- Ba2InGa3Si4 in P-4m2: ML-DFT (r2SCAN) elastic constant C12 51 GPa
- Ta5CoZn4 in P4/mmm: ML-DFT (r2SCAN) elastic constant C12 147 GPa